Estimated by a model fitted to DFT

[estimated r2SCAN+rVV10] Fm-3m LaBi(100) on Ccce AuSn4(001): W_sep = 0.95 J/m^2
[estimated r2SCAN+rVV10] ErNiSb(110) [F-43m] covered by Mo2N(001) [I41/amd] (remark: this method failed a lab check: work of separation): W_sep = 2.62 J/m^2
[estimated r2SCAN+rVV10] Pd(001) coating on B-terminated HfB2(0001) (remark: this method has passed no lab check, and failed one on pairs that react): W_sep = 4.59 J/m^2
[estimated r2SCAN+rVV10] P-62m TaN(10-10) on Pm-3m HoMg(110): W_sep = 3.78 J/m^2
[estimated r2SCAN+rVV10] Fm-3m K2SiF6(111) on R-3c TeO3(0001): W_sep = 0.35 J/m^2
[estimated r2SCAN+rVV10] RuP2(101) [Pnnm] covered by ZnGa2O4(100) [Fd-3m]: W_sep = 2.3 J/m^2
[estimated r2SCAN+rVV10] Pm-3m ScRh3(111) on Im-3m Cr(100): W_sep = 3.86 J/m^2
[estimated r2SCAN+rVV10] Pb(001) on Ta-ended TaN(10−12) (tungsten carbide structure) (remark: this method has passed no lab check, and failed one on pairs that react): W_sep = 2.32 J/m^2
[estimated r2SCAN+rVV10] YPt2(100) [Fd-3m] covered by TbMg(100) [Pm-3m]: W_sep = 3.6 J/m^2
[estimated r2SCAN+rVV10] MgF2(110) [P42/mnm] covered by NbP(103) [I41md] (remark: this method failed a lab check: work of separation): W_sep = 0.35 J/m^2
[estimated r2SCAN+rVV10] NbAs(101) [I41md] covered by Ti3InN(100) [Pm-3m]: W_sep = 3.12 J/m^2
[estimated r2SCAN+rVV10] Pnma FeB(210) on I-42d CuInSe2(110) (remark: this method failed a lab check: work of separation): W_sep = 1.16 J/m^2
[estimated r2SCAN+rVV10] ZrGe2(010) [Cmcm] covered by NiB(110) [Cmcm]: W_sep = 4.02 J/m^2
[estimated r2SCAN+rVV10] KAuO2(001) [Pmmm] covered by RuP2(010) [Pnnm]: W_sep = 0.33 J/m^2
[estimated r2SCAN+rVV10] Pm-3m VTc(111) on P63mc ZnS(10-10) (remark: this method failed a lab check: work of separation): W_sep = 2.05 J/m^2
[estimated r2SCAN+rVV10] Hf(0001) coating on BeAl2O4(100) (remark: this method failed a lab check: a work of adhesion's change between two substrates): W_sep = 2.17 J/m^2
[estimated r2SCAN+rVV10] Pnma Ir2Si(010) on R-3 Mo3Te4(10-11): W_sep = 1.34 J/m^2
[estimated r2SCAN+rVV10] AuSn4(001) [Ccce] covered by Be(0001) [P63/mmc]: W_sep = 1.36 J/m^2
[estimated r2SCAN+rVV10] LaSF(001) [P4/nmm] covered by In(001) [I4/mmm] (remark: this method failed a lab check: work of separation): W_sep = 0.48 J/m^2
[estimated r2SCAN+rVV10] CuZn(110) coating on Ti-terminated Ti5Si3(0001) (remark: this method has passed no lab check, and failed one on pairs that react): W_sep = 3.34 J/m^2
[estimated r2SCAN+rVV10] Ni3C(11-23) [R-3c] covered by Tm(10-10) [P63/mmc]: W_sep = 4.4 J/m^2
[estimated r2SCAN+rVV10] Ba(110) on YPO4(100) (zircon structure) (remark: this method failed a lab check: a work of adhesion's change between two substrates): W_sep = 0.94 J/m^2
[estimated r2SCAN+rVV10] Lu(0001) [P63/mmc] covered by Fe(111) [Im-3m]: W_sep = 4.03 J/m^2
[estimated r2SCAN+rVV10] Zr2InN(0001) [P63/mmc] covered by TaP(001) [I41md]: W_sep = 4.45 J/m^2